orthorhombic BaVTeO₆ (Pnma, no. 62) by ML-r²SCAN+U (remark: without LO-TO splitting) -> highest optical phonon frequency at Γ 840 1/cm
monoclinic intermetallic Hf₃Pt₈Ga₃ (C2/m, no. 12) by ML-r2SCAN -> E_form -0.97 eV atom⁻¹
a-Si₂₆.₂Y₁₀.₂La₂.₇O₃₉N₂₁.₉ by an ML model of a learned potential -> mass density ρm 3.73 g cm⁻³
rhombohedral Cs₄Fe₃AuAl₃H₁₈ (R3, no. 146) by ML-HSE06 with spin-orbit coupling -> predicted bandgap 2.91 eV
VSe₂/monolayer BiOBr junction by ML-r²SCAN+rVV10 with HSE06 band edges (remark: this method failed a lab check) -> electron barrier height 0.34 eV
triclinic C₁₆H₁₄N₂O₃(112̄) (P1̄, no. 2) by ML-RPBE -> ΔE_H (RPBE) 0.33 eV
cubic dysprosium oxide, at 300 kelvin by ML-r2SCAN -> lattice thermal conductivity without isotope scattering 12.5 W/(m K)
orthorhombic strontium cadmium fluoride Sr₂CdF₆ (Pccn, no. 56) by ML-r²SCAN and r²SCAN+rVV10 -> electronic dielectric constant 2.33
Si₀.₉₆₈₇₅Ge₀.₀₃₁₂₅/Si₀.₉₃₇₅Ga₀.₀₆₂₅ on a (001) Si substrate by ML-HSE06 + spin-orbit coupling (remark: this method failed a lab check) -> VBO (first layer − the second layer) -0.02 eV
cotunnite-type magnesium hydride, point defect Hᵢ, in the growth environment that most promotes this defect by ML-r²SCAN with HSE06 band edges (remark: further charges may be stable) -> midgap formation energy 1.58 eV
triclinic LiLaW₆Se₆S₂ (P1, no. 1), neutral point defect v(Se), selenium chemical potential at its upper limit by ML-r²SCAN+rVV10 -> ΔEf 3.52 eV
monoclinic HgCdO₂(111̄)/cubic LuMg(100) interface by ML-r²SCAN+rVV10 (remark: this method failed a lab check) -> interfacial work of separation 5.25 J m⁻²